ML-r2SCAN gives CoNiY₂ [Amm2, #38] an estimated band gap of 0.00 eV.
ML-r²SCAN+rVV10 predicts that CdLiRbTe₂ [P3m1, #156] has an incompressibility of 25.0 GPa.
ML-r2SCAN predicts that Sn₃CuInHf₄Se₁₂ [P3, #143] has an ε(0) of 29.4.
an ML model of a dielectric-dependent hybrid with spin–orbit coupling gives the β-Ga₁.₂₅Al₀.₇₅O₃/β-Al₁.₂₅In₀.₅Ga₀.₂₅O₃ heterojunction on β-Al₁.₂₅Ga₀.₇₅O₃(2̄01) (remark: this method failed a lab check) a conduction band offset ΔEc (positive if lower in β-Al₀.₇₅Ga₁.₂₅O₃) of -0.12 eV.
ML-r²SCAN+rVV10 gives LiZr2Rh2CuPbSn [R3m] an incompressibility of 144 GPa.
ML-r²SCAN+rVV10 gives Cmc21 SrBi2Ta2O9(100) on I4/mmm K2MgH4(001) (remark: this method failed a lab check) an ideal work of separation (W_sep) of 0.82 J m⁻².
ML-HSE06 with spin–orbit coupling gives the Zn₀.₇₅Mg₀.₂₅Se₀.₂₅Te₀.₇₅/In₀.₃₇₅Al₀.₅Ga₀.₁₂₅As heterojunction on GaSb(110) (remark: this method failed a lab check) a valence band offset ΔEv (positive if lower in In₀.₃₇₅Al₀.₅Ga₀.₁₂₅As) of -0.34 eV.
ML-r²SCAN+D3 predicts that a-Ga₄Ge₄₃As₂₀Se₃₃ (at.%) (remark: a learned potential made the glass) has a formation energy E_f of -0.06 eV atom⁻¹.